At the ML-r²SCAN level, Ru3Co3S2 (space group R3m, #160) shows a volume of 13.1 Å³ per atom. At the ML-r²SCAN level, VCr2B4 (space group Immm, #71) shows a largest atomic moment of 1.46 μB.